| Compound | Symmetry | Case | Theory | Remark | Result |
|---|---|---|---|---|---|
| MnGa5S8 | C2 | - | ML-r²SCAN | - | κ_L (avg., isotopically pure, 300 K, r2SCAN-BTE) 7.7 W/mK |
| CsSm2Na3Te5 | Cmcm | - | ML-r²SCAN+rVV10 | - | electron band mass 0.61 m0 |
| YIr2/3C-SiC(110) metal-semiconductor junction | - | - | ML-r²SCAN | - | interface energy 1.90 J/m2 |
| MgCdSe2 | P-4m2 | Li on Cd's site | ML-r²SCAN+rVV10 with HSE06 band edges | further charges may be stable | (0/1-) CTL above the VBM 0.56 eV |